a ReO3/ZnO(10-10) stack was studied in ML-r2SCAN with HSE06 band edges (remark: this method failed a lab check), where its n-type Schottky barrier height equals 1.06 eV.
Within ML-r2SCAN+D3, amorphous Si11Se74S15 (remark: a learned potential made the glass) is found to have a per-atom formation energy of -0.07 eV/atom.
a (114)-oriented Ba2Ga2O5 surface (I-4m2, no. 119) was studied in ML-r2SCAN+rVV10, where its E_vac − E_VBM equals 4.76 eV.
the Nb3Al2C(100)/hexagonal CdS(11-20) interface was studied in ML-r2SCAN+rVV10 with HSE06 band edges (remark: this method failed a lab check), where its n-type Schottky barrier height equals 0.15 eV.
Within ML-DFT-r2SCAN, MoPt3 (I4/mmm, no. 139) is found to have a predicted E_gap of 0.00 eV.
amorphous Si–Y–Sr–O–N (18.5 at.% Si, 17.3 at.% Y, 3.5 at.% Sr, 48.5 at.% O and 12.1 at.% N) was studied in an ML model of a learned potential, where its mass per unit volume equals 4.05 g/cm^3.
Within ML-r2SCAN+rVV10, RbAgS (P63/mmc) is found to have a formation energy per atom of -0.79 eV/atom.
Within ML-DFT-r2SCAN, CdTi/a-SiO2 (remark: a learned potential made the glass; this method failed a lab check) is found to have an effective work function of 3.74 eV.